At the ML-r2SCAN level, the (0001) face of trigonal HfTl2F6 (space group P-3m1, no. 164) shows an E_vac − E_VBM of 7.45 eV.

According to ML-r2SCAN, the (0001) surface of Zr3Ta12WO40 (space group P63mc) has an E_vac − E_VBM of 7.98 eV.

According to ML-r2SCAN, the (1 1 0) face of tetragonal Ba4Ge12CO30 (space group P-4m2, no. 115) has an E_vac − E_VBM of 5.81 eV.

According to ML-r2SCAN, the (100) surface of Ge2TeO (space group P21/m) has an E_vac − E_VBM of 4.59 eV.

According to ML-r2SCAN, the (1 0 0) face of cubic IrCr3Zn2S8 (space group P4_332, no. 212) has an E_vac − E_VBM of 5.36 eV.

At the ML-r2SCAN+rVV10 level, the (0 3 -2) face of triclinic VCr2In3KCl12 (space group P1, no. 1) shows an E_vac − E_VBM of 5.35 eV.

According to ML-r2SCAN+rVV10, the (01-1-1) surface of BaSn(PO4)2 (space group R-3) has an E_vac − E_VBM of 7.36 eV.

At the ML-r2SCAN level, the (1 1 0) face of tetragonal GaNdBaO4 (space group I4mm, no. 107) (remark: 4f levels left out) shows an E_vac − E_VBM of 5.46 eV.

According to ML-r2SCAN, the (1 1 0) face of cubic Th3SiS8 (space group I-43m, no. 217) has an E_vac − E_VBM of 6.11 eV.

At the ML-r2SCAN level, the (001) surface of MnH4Br3N (space group P21) shows an E_vac − E_VBM of 6.28 eV.

At the ML-r2SCAN level, the (010) surface of LaYFe2O6 (space group Pmn21) shows an E_vac − E_VBM of 5.44 eV.

According to ML-r2SCAN, the (0 1 0) face of orthorhombic CaNdRbSe3 (space group Cmcm, no. 63) (remark: 4f levels left out) has an E_vac − E_VBM of 3.49 eV.

According to ML-r2SCAN, the (1 1 0) face of orthorhombic AmLa3O7 (space group Cmcm, no. 63) has an E_vac − E_VBM of 4.23 eV.

At the ML-r2SCAN level, the (1 0 0) face of orthorhombic MnNaP (space group Pnma, no. 62) shows an E_vac − E_VBM of 1.95 eV.

At the ML-r2SCAN level, the (100) surface of Zr3N4 (space group Pnma) shows an E_vac − E_VBM of 5.59 eV.

At the ML-r2SCAN level, the (10-11) face of rhombohedral CrCsTe2 (space group R-3m, no. 166) shows an E_vac − E_VBM of 3.08 eV.

According to ML-r2SCAN, the (110) surface of KSbF6 (space group Fm-3m) has an E_vac − E_VBM of 9.87 eV.

According to ML-r2SCAN+rVV10, the (0 1 1) face of orthorhombic MoNbSe3Br (space group Pmmn, no. 59) has an E_vac − E_VBM of 5.21 eV.

At the ML-r2SCAN+rVV10 level, the (0 0 1) face of orthorhombic InBa3Sb3 (space group Cmce, no. 64) shows an E_vac − E_VBM of 3.31 eV.

At the ML-r2SCAN level, the (1 0 0) face of orthorhombic KAsO3 (space group Pbcn, no. 60) shows an E_vac − E_VBM of 6.00 eV.

According to ML-r2SCAN, the (1 0 -1) face of monoclinic BaTe2 (space group C2/c, no. 15) has an E_vac − E_VBM of 4.61 eV.

According to ML-r2SCAN+rVV10, the (100) surface of Sr7Mo4O19 (space group C2/m) has an E_vac − E_VBM of 6.05 eV.

According to ML-r2SCAN, the (0 1 0) face of orthorhombic CuNa2GeO4 (space group Pmn2_1, no. 31) has an E_vac − E_VBM of 4.02 eV.

At the ML-r2SCAN level, the (1 1 -2) face of triclinic MgSb3Se4S2 (space group P-1, no. 2) shows an E_vac − E_VBM of 5.44 eV.